Estimates for ideal, clean interfaces

B3 BeTe(110)/rhombohedral RbSmS₂(0001) interface
functional: ML-estimated r2SCAN+rVV10
interfacial work of separation: 0.2 J/m^2

cubic ScSb(100)/defect chalcopyrite ZnIn₂Te₄(100) interface
functional: ML-estimated r2SCAN+rVV10
remark: this method failed a lab check: work of separation
interfacial work of separation: 0.3 J/m^2